Estimated by a model fitted to DFT

## diamond cubic Si, Ba_Si-C_Si complex
estimated HSE06 results
remark: shallow levels aren't counted
+2/+1 thermodynamic level below the CBM: 1.11 eV

## 4H-SiC, Cl on C's site next to Na on Si's site
ML-estimated HSE06 results
remark: shallow levels aren't counted
CBM-referenced depth of ε(+2/+1): 2.6 eV

## wurtzite GaN (P63mc), O occupying one N site paired with a single Hf atom replacing Ga at nearest-neighbour distance
ML-estimated HSE06 results
remark: shallow levels aren't counted
+2/0 transition level relative to the CBM (downward): 0.14 eV

## bulk 2H-MoS2, Cu_i-K_i pair
ML-estimated HSE06 results
remark: shallow levels aren't counted
transition level below conduction band (+1/0): 0.55 eV

## theta-Al2O3, Sr-on-Al substitution next to a single Hf atom replacing Al
estimated HSE06 results
remark: shallow levels aren't counted
distance of the 0/-1 level below the conduction band: 0.54 eV

## α-quartz SiO2 (P3221), interstitial N with a vacant Si site as its nearest neighbour
estimated HSE06 results
remark: shallow levels aren't counted
+2/+1 thermodynamic level below the CBM: 6.88 eV

## zircon-type ZrSiO4, Ga on Zr's site next to Ni on Zr's site
surrogate HSE06 results
remark: shallow levels aren't counted
0/-1 transition level relative to the CBM (downward): 5.44 eV

## alpha-Ge, As on Ge's site next to Te on Ge's site
surrogate HSE06 results
remark: shallow levels aren't counted
+3/+2 transition level relative to the CBM (downward): 0.61 eV